Estimated by a model fitted to DFT

formula & functional & remark & result \\
\hline
β-Co(110) grown on orthorhombic Nb₃B₄(101) & estimated r2SCAN+rVV10 & - & interface separation energy 4.5 J/m2 \\
cubic RuGe(100) grown on hexagonal BaAgSb(101̄0) & estimated r2SCAN+rVV10 & - & interface separation energy 1.36 J/m2 \\
orthorhombic SnS(100) grown on layered hexagonal MgMoN₂(101̄2) & estimated r2SCAN+rVV10 & - & interface separation energy 0.64 J/m2 \\
I4/mmm Sr2ZnN2(001) on P4/nmm SmSF(001) & estimated r2SCAN+rVV10 & - & interface separation energy 1.05 J/m2 \\
interface between Pt₃Sn(111) and TiO2-terminated cubic perovskite-structured BaTiO₃(001) & estimated r2SCAN+rVV10 & this method failed a lab check: a work of adhesion's change between two substrates & work of interfacial separation per unit area 1.1 J/m2 \\
inverse perovskite Ti₃AlN(110) grown on orthorhombic ScAlO₃(100) & estimated r2SCAN+rVV10 & this method failed a lab check: work of separation & interface separation energy 2.65 J/m2 \\
Fm-3m Cu(111) on R-3m RbNdO2(0001) & estimated r2SCAN+rVV10 & this method failed a lab check: work of separation & interface separation energy 0.48 J/m2 \\
F-43m LiZnN(110) on P-3m1 MgBr2(0001) & estimated r2SCAN+rVV10 & - & interface separation energy 0.3 J/m2 \\